| compound | theory | remark | result |
|---|---|---|---|
| 3C-SiC with an a-La<sub>0.6</sub>Hf<sub>0.4</sub>O<sub>1.7</sub> overlayer | ML-r2SCAN with hybrid band edges | a learned potential made the glass; this method failed a lab check | CBO (La<sub>0.6</sub>Hf<sub>0.4</sub>O<sub>1.7</sub> relative to 3C-SiC) 2.91 eV |
| InP with an a-Hf<sub>0.5</sub>Zr<sub>0.5</sub>O<sub>1.71</sub>N<sub>0.19</sub> overlayer | ML-r2SCAN with hybrid band edges, after melting in r2SCAN | this method failed a lab check | CBO (Hf<sub>0.5</sub>Zr<sub>0.5</sub>O<sub>1.71</sub>N<sub>0.19</sub> relative to InP) 2.07 eV |
| InP with an a-Si<sub>0.9</sub>B<sub>0.1</sub>O<sub>1.95</sub> overlayer | ML-r2SCAN with hybrid band edges | a learned potential made the glass; this method failed a lab check | CBO (Si<sub>0.9</sub>B<sub>0.1</sub>O<sub>1.95</sub> relative to InP) 4.53 eV |
| SiGe with an a-Sn<sub>0.8</sub>Ta<sub>0.2</sub>O<sub>2.1</sub> overlayer | ML-r2SCAN with hybrid band edges | a learned potential made the glass; this method failed a lab check | CBO (Sn<sub>0.8</sub>Ta<sub>0.2</sub>O<sub>2.1</sub> relative to SiGe) -0.59 eV |
| GaN with an a-Zn<sub>0.7</sub>Si<sub>0.3</sub>O<sub>0.7</sub>Hf<sub>0.3</sub> overlayer | ML-r2SCAN with hybrid band edges | a learned potential made the glass; this method failed a lab check | CBO (Zn<sub>0.7</sub>Si<sub>0.3</sub>O<sub>0.7</sub>Hf<sub>0.3</sub> relative to GaN) 0.73 eV |
| Si with an a-Hf<sub>0.9</sub>P<sub>0.1</sub>O<sub>2.05</sub> overlayer | ML-r2SCAN with hybrid band edges | a learned potential made the glass; this method failed a lab check | CBO (Hf<sub>0.9</sub>P<sub>0.1</sub>O<sub>2.05</sub> relative to Si) 1.71 eV |
| amorphous Sc0.8Hf0.2O1.6 on monolayer WSe2 | ML-r2SCAN with hybrid band edges | a learned potential made the glass; this method failed a lab check | CBO (Sc<sub>0.8</sub>Hf<sub>0.2</sub>O<sub>1.6</sub> relative to WSe<sub>2</sub>) 1.94 eV |
| GaN with an a-Nd<sub>0.6</sub>La<sub>0.4</sub>O<sub>1.5</sub> overlayer | ML-r2SCAN with hybrid band edges | a learned potential made the glass; this method failed a lab check; 4f levels left out | CBO (Nd<sub>0.6</sub>La<sub>0.4</sub>O<sub>1.5</sub> relative to GaN) 1.49 eV |
| 4H-SiC with an a-Zn<sub>0.7</sub>Si<sub>0.3</sub>ON<sub>0.43</sub> overlayer | ML-r2SCAN with hybrid band edges | a learned potential made the glass; this method failed a lab check | CBO (Zn<sub>0.7</sub>Si<sub>0.3</sub>O<sub>1</sub>N<sub>0.43</sub> relative to 4H-SiC) -0.53 eV |
| InGaAs<sub>2</sub> with an a-GeO<sub>1.22</sub>N<sub>0.52</sub> overlayer | ML-r2SCAN with hybrid band edges | a learned potential made the glass; this method failed a lab check | CBO (Ge<sub>1</sub>O<sub>1.22</sub>N<sub>0.52</sub> relative to InGaAs<sub>2</sub>) 1.42 eV |
| GaN with an a-Sn<sub>2</sub>Dy<sub>2</sub>O<sub>7</sub> overlayer | ML-r2SCAN with hybrid band edges | a learned potential made the glass; this method failed a lab check; 4f levels left out | CBO (Sn<sub>2</sub>Dy<sub>2</sub>O<sub>7</sub> relative to GaN) -0.19 eV |
| amorphous TaTmO4 on InGaP2 | ML-r2SCAN with hybrid band edges | a learned potential made the glass; this method failed a lab check; 4f levels left out | CBO (TaTmO<sub>4</sub> relative to InGaP<sub>2</sub>) 1.67 eV |
| amorphous Si0.6Zn0.4O1.6 on InGaAs2 | ML-r2SCAN with hybrid band edges | a learned potential made the glass; this method failed a lab check | CBO (Si<sub>0.6</sub>Zn<sub>0.4</sub>O<sub>1.6</sub> relative to InGaAs<sub>2</sub>) 2.83 eV |
| Si with an a-Ta<sub>0.6</sub>La<sub>0.4</sub>O<sub>2.1</sub> overlayer | ML-r2SCAN with hybrid band edges | a learned potential made the glass; this method failed a lab check | CBO (Ta<sub>0.6</sub>La<sub>0.4</sub>O<sub>2.1</sub> relative to Si) 1.27 eV |
| GaN with an a-Si<sub>0.9</sub>Mg<sub>0.1</sub>O<sub>1.16</sub>N<sub>0.5</sub> overlayer | ML-r2SCAN with hybrid band edges | a learned potential made the glass; this method failed a lab check | CBO (Si<sub>0.9</sub>Mg<sub>0.1</sub>O<sub>1.16</sub>N<sub>0.5</sub> relative to GaN) 3.23 eV |
| GaN with an a-Ge<sub>2</sub>Sc<sub>2</sub>O<sub>7</sub> overlayer | ML-r2SCAN with hybrid band edges | a learned potential made the glass; this method failed a lab check | CBO (Ge<sub>2</sub>Sc<sub>2</sub>O<sub>7</sub> relative to GaN) 1.57 eV |
| amorphous SiZrO4 on monolayer MoS2 | ML-r2SCAN with hybrid band edges | a learned potential made the glass; this method failed a lab check | CBO (SiZrO<sub>4</sub> relative to MoS<sub>2</sub>) 2.22 eV |
| InSb with an a-Mg<sub>0.7</sub>Hf<sub>0.3</sub>O<sub>1.3</sub> overlayer | ML-r2SCAN with hybrid band edges | a learned potential made the glass; this method failed a lab check | CBO (Mg<sub>0.7</sub>Hf<sub>0.3</sub>O<sub>1.3</sub> relative to InSb) 3.14 eV |
| GaN with an a-Ge<sub>0.7</sub>Y<sub>0.3</sub>O<sub>1.85</sub> overlayer | ML-r2SCAN with hybrid band edges | a learned potential made the glass; this method failed a lab check | CBO (Ge<sub>0.7</sub>Y<sub>0.3</sub>O<sub>1.85</sub> relative to GaN) 1.18 eV |
| Si with an a-Sc<sub>0.6</sub>Mg<sub>0.4</sub>O<sub>1.3</sub> overlayer | ML-r2SCAN with hybrid band edges | a learned potential made the glass; this method failed a lab check | CBO (Sc<sub>0.6</sub>Mg<sub>0.4</sub>O<sub>1.3</sub> relative to Si) 1.71 eV |
| amorphous Y0.9La0.1O1.29N0.14 on monolayer MoS2 | ML-r2SCAN with hybrid band edges | a learned potential made the glass; this method failed a lab check | CBO (Y<sub>0.9</sub>La<sub>0.1</sub>O<sub>1.29</sub>N<sub>0.14</sub> relative to MoS<sub>2</sub>) 3.08 eV |
| InGaAs<sub>2</sub> with an a-Al<sub>0.9</sub>Hf<sub>0.1</sub>O<sub>1.55</sub> overlayer | ML-r2SCAN with hybrid band edges | a learned potential made the glass; this method failed a lab check | CBO (Al<sub>0.9</sub>Hf<sub>0.1</sub>O<sub>1.55</sub> relative to InGaAs<sub>2</sub>) 3.12 eV |
| amorphous In0.8Hf0.2O0.97N0.42 on monolayer MoTe2 | ML-r2SCAN with hybrid band edges | a learned potential made the glass; this method failed a lab check | CBO (In<sub>0.8</sub>Hf<sub>0.2</sub>O<sub>0.97</sub>N<sub>0.42</sub> relative to MoTe<sub>2</sub>) -0.55 eV |
| InAlAs<sub>2</sub> with an a-Ti<sub>0.5</sub>Zn<sub>0.5</sub>O<sub>1.09</sub>N<sub>0.27</sub> overlayer | ML-r2SCAN with hybrid band edges | a learned potential made the glass; this method failed a lab check | CBO (Ti<sub>0.5</sub>Zn<sub>0.5</sub>O<sub>1.09</sub>N<sub>0.27</sub> relative to InAlAs<sub>2</sub>) 0.67 eV |
| Ge with an a-Ta<sub>0.7</sub>Mg<sub>0.3</sub>O<sub>2.05</sub> overlayer | ML-r2SCAN with hybrid band edges | a learned potential made the glass; this method failed a lab check | CBO (Ta<sub>0.7</sub>Mg<sub>0.3</sub>O<sub>2.05</sub> relative to Ge) 2.07 eV |
| 4H-SiC with an a-Zn<sub>0.7</sub>Ho<sub>0.3</sub>O<sub>0.7</sub>N<sub>0.3</sub> overlayer | ML-r2SCAN with hybrid band edges | a learned potential made the glass; this method failed a lab check; 4f levels left out | CBO (Zn<sub>0.7</sub>Ho<sub>0.3</sub>O<sub>0.7</sub>N<sub>0.3</sub> relative to 4H-SiC) -1.40 eV |
| GaP with an a-La<sub>0.7</sub>Nb<sub>0.3</sub>O<sub>1.8</sub> overlayer | ML-r2SCAN with hybrid band edges | a learned potential made the glass; this method failed a lab check | CBO (La<sub>0.7</sub>Nb<sub>0.3</sub>O<sub>1.8</sub> relative to GaP) 1.12 eV |
| 3C-SiC with an a-Si<sub>0.9</sub>Lu<sub>0.1</sub>O<sub>1.95</sub> overlayer | ML-r2SCAN with hybrid band edges | a learned potential made the glass; this method failed a lab check | CBO (Si<sub>0.9</sub>Lu<sub>0.1</sub>O<sub>1.95</sub> relative to 3C-SiC) 3.52 eV |
| GaN with an a-Pr<sub>0.7</sub>N<sub>0.3</sub>O<sub>1.8</sub> overlayer | ML-r2SCAN with hybrid band edges | a learned potential made the glass; this method failed a lab check; 4f levels left out | CBO (Pr<sub>0.7</sub>N<sub>0.3</sub>O<sub>1.8</sub> relative to GaN) 1.48 eV |
| amorphous La0.9Al0.1O1.5 on monolayer WSe2 | ML-r2SCAN with hybrid band edges | a learned potential made the glass; this method failed a lab check | CBO (La<sub>0.9</sub>Al<sub>0.1</sub>O<sub>1.5</sub> relative to WSe<sub>2</sub>) 3.10 eV |
| GaN with an a-Tb<sub>0.9</sub>Al<sub>0.1</sub>O<sub>1.5</sub> overlayer | ML-r2SCAN with hybrid band edges | a learned potential made the glass; this method failed a lab check; 4f levels left out | CBO (Tb<sub>0.9</sub>Al<sub>0.1</sub>O<sub>1.5</sub> relative to GaN) 1.40 eV |
| amorphous Ti0.8Si0.2O1.71P0.19 on Si | ML-r2SCAN with hybrid band edges | a learned potential made the glass; this method failed a lab check | CBO (Ti<sub>0.8</sub>Si<sub>0.2</sub>O<sub>1.71</sub>P<sub>0.19</sub> relative to Si) 0.70 eV |